{"formula": "trigonal Mg2BeAl2Cu2S7", "sg": "P3_1", "case": "temperature: 300", "xc": "ML-r2SCAN meta-GGA", "average lattice thermal conductivity κ_L at 300 K without isotope scattering (Boltzmann transport equation, r2SCAN) [W m⁻¹ K⁻¹]": 5.6}
{"formula": "triclinic CaMgPb2O6", "sg": "P1", "case": "at 300 K", "xc": "ML-r2SCAN meta-GGA", "lattice thermal conductivity κ_l in the absence of isotopic disorder [W m⁻¹ K⁻¹]": 4.9}
{"formula": "trigonal Rb2Hf3ZnSn2O12", "sg": "P3_221", "xc": "ML-r2SCAN meta-GGA", "average lattice thermal conductivity κ_L at 300 K without isotope scattering (Boltzmann transport equation, r2SCAN) [W m⁻¹ K⁻¹]": 3.6}
{"formula": "tetragonal K2BaIn2F10", "sg": "I422", "case": "at 300 K", "xc": "ML-r2SCAN meta-GGA", "lattice thermal conductivity κ_l in the absence of isotopic disorder [W m⁻¹ K⁻¹]": 1.17}